ML estimates for possibly hypothetical materials

crystal, space group, method, electronic dielectric constant
Cs3Sm(VO4)2, "P-3m1, trigonal", ML-HSE06, 3.1